Estimated by a model fitted to DFT

Crystal & Functional & Remark & Ideal work of separation [J/m²] \\
\hline
tetragonal MoB (001)/tetragonal SnO (001) stack & surrogate r2SCAN+rVV10 & this method failed a lab check: work of separation & 1.26 \\
TiAl (101)/B-terminated VB$_2$ (0001) (aluminium diboride type) stack & surrogate r2SCAN+rVV10 & this method has passed no lab check, and failed one on pairs that react & 4.87 \\
CuAu (101)/La-terminated La$_2$SiO$_5$ (010) (X1 oxyorthosilicate type) stack & surrogate r2SCAN+rVV10 & this method failed a lab check: a work of adhesion's change between two substrates & 0.94 \\
cubic Ni$_3$Si (110)/cubic InP (110) stack & surrogate r2SCAN+rVV10 & this method failed a lab check: work of separation & 3.19 \\
cubic TmAu (110)/trigonal Sc$_2$C (0001) stack & surrogate r2SCAN+rVV10 & - & 2.32 \\
cubic PdGa (100)/orthorhombic FeAl$_6$ (111) stack & surrogate r2SCAN+rVV10 & - & 2.66 \\
cubic TmMg (100)/cubic MgPd (111) stack & surrogate r2SCAN+rVV10 & - & 3.15 \\
TiO$_2$ (101) [I4$_1$/amd]/orthorhombic CaPtO$_3$ (110) stack & surrogate r2SCAN+rVV10 & - & 1.94 \\
Be (0001)/Pd-terminated PdCoO$_2$ (0001) (delafossite type) stack & surrogate r2SCAN+rVV10 & this method has passed no lab check, and failed one on pairs that react & 5.49 \\
tetragonal Hf$_3$Si$_2$ (100)/tetragonal TlAlF$_4$ (001) stack & surrogate r2SCAN+rVV10 & this method failed a lab check: work of separation & 1.36 \\
cubic TaC (100)/hexagonal LaZn$_5$ (10-10) stack & surrogate r2SCAN+rVV10 & - & 1.84 \\
cubic Rh (111)/cubic ThGe (100) stack & surrogate r2SCAN+rVV10 & - & 3.77 \\